# Approximate values from a learned model for materials that may not exist

Within ML-DFT-r2SCAN, hexagonal Y10Pd3Bi3 (P-62m, no. 189) is found to have an elastic constant (C13) of 40 GPa.
Within ML-DFT-r2SCAN, tetragonal Y5La4Pt4 (I4/m, no. 87) is found to have an elastic constant (C13) of 46 GPa.
monoclinic Cr4RhF11 (C2, no. 5) was studied in ML-r2SCAN+U, where its elastic constant (C13) equals 37 GPa.
Within ML-DFT-r2SCAN, monoclinic Zn2VSb3 (Cc, no. 9) is found to have an elastic constant (C13) of 38 GPa.
Within ML-r2SCAN+rVV10, monoclinic La6IrAu2 (P2_1/c, no. 14) is found to have an elastic constant (C13) of 31 GPa.
ScSe3 (P21/m) was studied in ML-r2SCAN+rVV10, where its elastic constant (C13) equals 19 GPa.
Within ML-DFT-r2SCAN, rhombohedral Zr2ScN (R-3m, no. 166) is found to have an elastic constant (C13) of 58 GPa.
tetragonal CrVRh2 (I4/mmm, no. 139) was studied in ML-DFT-r2SCAN, where its elastic constant (C13) equals 166 GPa.
rhombohedral Sc2Zn5Fe9Si2Ge4 (R3m, no. 160) was studied in ML-DFT-r2SCAN, where its elastic constant (C13) equals 60 GPa.
Within ML-DFT-r2SCAN, orthorhombic YHf2N4 (Cmcm, no. 63) is found to have an elastic constant (C13) of 125 GPa.
rhombohedral Sc4AgAl2Ga (R-3m, no. 166) was studied in ML-DFT-r2SCAN, where its elastic constant (C13) equals 35 GPa.
HfTc2Al5 (I4/mmm) was studied in ML-DFT-r2SCAN, where its elastic constant (C13) equals 106 GPa.